NiV₅(MoO₄)₆ [P1] by ML-r²SCAN+U => elastic stiffness C66 64 GPa
La2TlAs3H2O11 [Pna21] by ML-r2SCAN => elastic stiffness C66 25 GPa
YLiZrSe4 [Imma] by ML-r2SCAN => elastic stiffness C66 17 GPa
BaNiAs2 [Cmcm] by ML-r2SCAN => elastic stiffness C66 39 GPa
Cr₂TeS₄ [Pnma] by ML-r2SCAN => elastic stiffness C66 35 GPa
TaTiPt₄ [C2/m] by ML-r2SCAN => elastic stiffness C66 128 GPa
YTi₉BMo₃Pd [P4̄m2] by ML-r2SCAN => elastic stiffness C66 43 GPa
Nb₅Zn₁₃ [Cmmm] by ML-r2SCAN => elastic stiffness C66 83 GPa
CaMgP₃O₂N₅ [P2₁/c] by ML-r2SCAN => elastic stiffness C66 75 GPa
TiRu₅Ga₄ [P4/mmm] by ML-r2SCAN => elastic stiffness C66 116 GPa
C₉Li₁₁CdClI₆O [P1̄] by ML-r²SCAN+rVV10 => elastic stiffness C66 14 GPa
TiTa₂Mn₂Mo₄ [P1̄] by ML-r2SCAN => elastic stiffness C66 78 GPa